# Surrogate-model predictions for materials that may not exist

ML-r2SCAN+rVV10 predicts that 1L platinum disulfide supported on rhodium ditelluride has an unrelaxed separation energy per unit area of 0.34 J/m^2. ML-r2SCAN+rVV10 predicts that 1L platinum diselenide supported on zirconium silicon sulfide has an unrelaxed separation energy per unit area of 0.30 J/m^2. ML-r2SCAN+rVV10 gives monolayer HfS2 on Cu(111) an unrelaxed separation energy per unit area of 0.96 J/m^2. ML-r2SCAN+rVV10 predicts that 1L α-In₂Se₃ (tetrahedral indium down) supported on tantalum disulfide has an unrelaxed separation energy per unit area of 0.25 J/m^2. ML-r2SCAN+rVV10 gives 1L MoSSe (Se side down) supported on hafnium ditelluride an unrelaxed separation energy per unit area of 0.26 J/m^2. ML-r2SCAN+rVV10 gives 1L zirconium disulfide supported on arsenic(0001) an unrelaxed separation energy per unit area of 0.31 J/m^2. ML-r2SCAN+rVV10 gives 1L phosphorene supported on thallium(0001) an unrelaxed separation energy per unit area of 0.54 J/m^2. ML-r2SCAN+rVV10 gives monolayer Bi2Te3 on Sb(01-12) an unrelaxed separation energy per unit area of 0.34 J/m^2. ML-r2SCAN+rVV10 gives 1L bismuth telluride supported on gold(100) an unrelaxed separation energy per unit area of 0.86 J/m^2. ML-r2SCAN+rVV10 predicts that 1L molybdenum ditelluride supported on aluminum(110) has an unrelaxed separation energy per unit area of 0.58 J/m^2. ML-r2SCAN+rVV10 predicts that 1L α-In₂Se₃ (tetrahedral indium down) supported on niobium carbide (100) has an unrelaxed separation energy per unit area of 0.48 J/m^2. ML-r2SCAN+rVV10 gives 1L bismuth oxybromide supported on osmium(0001) an unrelaxed separation energy per unit area of 0.50 J/m^2. ML-r2SCAN+rVV10 gives 1L WSSe (Se side down) supported on nickel disilicide (110) an unrelaxed separation energy per unit area of 0.36 J/m^2. ML-r2SCAN+rVV10 gives 1L bismuth oxybromide supported on gold(100) an unrelaxed separation energy per unit area of 0.41 J/m^2. ML-r2SCAN+rVV10 predicts that monolayer BiOCl on ZrTe2 has an unrelaxed separation energy per unit area of 0.21 J/m^2. ML-r2SCAN+rVV10 predicts that monolayer phosphorene on Ir(100) has an unrelaxed separation energy per unit area of 4.62 J/m^2. ML-r2SCAN+rVV10 gives 1L tin selenide supported on nickel disilicide (111) an unrelaxed separation energy per unit area of 0.98 J/m^2. ML-r2SCAN+rVV10 predicts that monolayer α-In2Se3 (tetrahedral In down) on 1T-TaS2 has an unrelaxed separation energy per unit area of 0.25 J/m^2. ML-r2SCAN+rVV10 predicts that 1L molybdenum ditelluride supported on PdBi₂ has an unrelaxed separation energy per unit area of 0.35 J/m^2. ML-r2SCAN+rVV10 predicts that 1L α-In₂Se₃ (tetrahedral indium down) supported on iridium(110) has an unrelaxed separation energy per unit area of 2.73 J/m^2. ML-r2SCAN+rVV10 predicts that 1L platinum diselenide supported on antimony(011̄2) has an unrelaxed separation energy per unit area of 0.39 J/m^2. ML-r2SCAN+rVV10 gives 1L palladium diselenide supported on 1T-TaS₂ an unrelaxed separation energy per unit area of 0.29 J/m^2. ML-r2SCAN+rVV10 gives 1L platinum diselenide supported on tin(101) an unrelaxed separation energy per unit area of 0.48 J/m^2. ML-r2SCAN+rVV10 predicts that monolayer GeS on NiSi2(111) has an unrelaxed separation energy per unit area of 1.08 J/m^2.